Estimates from a network trained on simulations (not calculations):

With ML-HSE06, we obtain for SrCa(O2)(OH)2 (#12) an electronic part of the polarisability (α_el) of 8.0 Å³ per formula unit.